These calculated values have been blurred a little, so none is exact.

For P-4m2 Si3Ge(110) [diamond structure (100)] with a P42/nmc HfO2(001) overlayer, the approximate r2SCAN+rVV10 with HSE06 band edges valence-band edge of HfO2 above that of Si3Ge is -4.2 eV.
Within the approximate HSE06+SOC approximation, the electron SBH shift for the Al dopant occupying Si site 1 in layer 3 of an amorphous Ti0.50(Si,Ge)0.50 contact to Si0.5Ge0.5 (2 Ge and 2 Si nearest neighbors, sample 2) takes the value about 0.31 eV.
Approximate HSE06 | vacancy-assisted diffusion of substitutional C on N sites in β-Si3N4 (P63/m, hexagonal, charge state 0) (remark: In r2SCAN a form with the empty site further from the guest, or the host further rearranged, lies up to 0.4 eV below the lowest compact form; The program warned of excitonic_instability at the lowest form or on the highest hop, so an electronic state may not be the lowest; At the highest saddle the closed shell isn't the lowest electronic state) | Em (along [0 0 1] and possibly other directions) | 5.24 eV
The approximate r2SCAN functional places the solute–vacancy pair binding energy (negative = repulsive) for vacancy-assisted diffusion of substitutional Pt on W sites in bcc W (Im-3m, cubic) at about 0.8 eV.
The approximate HSE06 functional places the Eb (positive if bound) for Fermi energy at mid-gap for Mg substituting for Al adjacent to Mg substituting for Al (Mg(Al)–Mg(Al)) in wurtzite AlN at -1.00 eV.
Density functional theory with approximate r2SCAN puts the upper limit of the migration energy for three-dimensional diffusion for P(i) migration in zircon-type ZrSiO4 (I41/amd, tetragonal, charge state -1) at about 1.51 eV.
The entry for Pm-3m FeCo(110) grown on I23 Bi12GeO20(110) (remark: this method failed a lab check: work of separation) records the approximate r2SCAN+rVV10 W_sep as 1.73 J m⁻².
For Al substituting for Si adjacent to Mg substituting for Si (Al(Si)–Mg(Si)) in β-Si3N4 (P63/m, hexagonal), the charge-state transition level (-/2-) referenced to the VBM at the approximate HSE06 level of theory is 1.80 eV.
According to approximate HSE06+SOC, the electron SBH shift for S for Si in plane 4 (site 3, with 2 Ge and 2 Si as neighbours) at a contact of amorphous Ti0.50(Si,Ge)0.50 on Si0.5Ge0.5, wide sample 6 equals about -0.7 eV.
Q: What is the approximate HSE06 Eb (positive if bound) for O(i)^{0} + O(i)^{+} -> (O(i)–O(i))^{+} for interstitial O adjacent to interstitial O (O(i)–O(i)) in cubic Y2O3? A: 0.64 eV.
